ML-r2SCAN+rVV10 predicts that Y19.1Hf9.3La5.2Si3.7O62.6 glass (remark: a learned potential made the glass) has a Young's modulus of 111 GPa.
ML-HSE06 predicts that rhombohedral Na8HfSi6O18 in R-3m, no. 166 has a predicted band gap of 5.92 eV.
an ML model of the study of a defect (r2SCAN+rVV10, against HSE06's band edges) predicts that Al on Zn's site in HgZn3Se4 in Pmn21 (remark: further charges may be stable) has a defect's formation energy in mid-gap, under the growth that favours it of -0.02 eV.
ML-r2SCAN+rVV10 predicts that monolayer WSSe (Se side down) on HfSiS has a unrelaxed work of separation of 0.30 J/m².
ML-r2SCAN with hybrid band edges gives amorphous La0.7Si0.3O1.65 on GaN (remark: a learned potential made the glass; this method failed a lab check) an electron barrier of 2.35 eV.
ML-r2SCAN predicts that monoclinic Sr6Y2Zn4IrRu3 in P2_1/m, no. 11 has a bulk modulus of 37.7 GPa.
ML-r2SCAN predicts that Ta6NbMo2 in C2/m has a plasma energy in r2SCAN of 5.92 eV.
ML-r2SCAN gives Ca3Sn7 in Cmmm a resistivity at 300 K of 43.5 μΩ cm.